Rough figures, taken from calculations and perturbed at random

Q: What does approximate HSE06 hybrid DFT give for the $\mathrm{F_{O}}$–$\mathrm{Si_{Hf}}$ center in baddeleyite-type HfO$_2$?
A: The charge-state transition level (-/0) under the CBM is 0.83 eV.

Q: What does approximate HSE06 hybrid DFT give for a $\mathrm{Al_{Si}}$ center in 3C-SiC in F-43m (remark: Al_Si(0) may not be converged)?
A: The charge-state transition level (-/0) under the CBM is 1.71 eV.

Task: estimate the approximate HSE06 hybrid DFT result for the $\mathrm{Zn_{Si}}$–$\mathrm{Zn_{Si}}$ center in diamond cubic Si in Fd-3m.
Answer: charge-state transition level (-/0) under the CBM 1.68 eV

Task: estimate the approximate HSE06 hybrid DFT result for the $\mathrm{As_{Si}}$–$\mathrm{P_{Si}}$ center in zinc-blende SiGe (an ordered alloy) (remark: As_Si–P_Si(+1) can rearrange into a lower defect; As_Si–P_Si can rearrange into a lower defect).
Answer: charge-state transition level (+/2+) under the CBM 0.14 eV

Task: estimate the approximate HSE06 hybrid DFT result for the $\mathrm{Sn_{In}}$–$\mathrm{W_{In}}$ center in InGaZnO$_4$ in P2/m (an ordered alloy).
Answer: charge-state transition level (2+/3+) under the CBM 0.43 eV